# Neural-network predictions for real and hypothetical materials (not simulated directly)

LaPt4Zn2Cu (R-3m, No. 166) by ML-r2SCAN -> reflectance (450 nm) 53.9 %
ScNiIn2 (I4/mmm, No. 139) by ML-r2SCAN -> reflectance (450 nm) 55.2 %
Y2BiGeO8 (Cmmm, No. 65) by ML-r2SCAN -> reflectance (450 nm) 13.7 %
Cr2CoC (Pnma, No. 62) by ML-r2SCAN -> reflectance (450 nm) 55.6 %
Pt2Ir3CuAs4 (P-4m2, No. 115) by ML-r2SCAN -> reflectance (450 nm) 47.0 %
NaAl2BiSb (P4/nmm, No. 129) by ML-r2SCAN+rVV10 -> reflectance (450 nm) 50.2 %
BaHg3Bi2 (P6/mmm, No. 191) by ML-r2SCAN+rVV10 -> reflectance (450 nm) 58.1 %
MoPd4Ga (Fm-3m, No. 225) by ML-r2SCAN -> reflectance (450 nm) 59.9 %
K4NaPd3F12 (Im-3m, No. 229) by ML-r2SCAN -> reflectance (450 nm) 9.1 %
V4Ti3Ir (Pmmm, No. 47) by ML-r2SCAN -> reflectance (450 nm) 52.2 %
MgZn (Pnma, No. 62) by ML-r2SCAN -> reflectance (450 nm) 82.6 %
ZrNi4B (P-1, No. 2) by ML-r2SCAN -> reflectance (450 nm) 53.2 %
Ni2In2Al (P-3m1, No. 164) by ML-r2SCAN -> reflectance (450 nm) 48.9 %
Sc2MoRu5B2 (P4/mbm) by ML-r2SCAN -> reflectance (450 nm) 57.3 %
Sr4MgZn3O12 (P-6m2, No. 187) by ML-r2SCAN -> reflectance (450 nm) 14.0 %
VZn2Ga4 (R-3m, No. 166) by ML-r2SCAN -> reflectance (450 nm) 60.7 %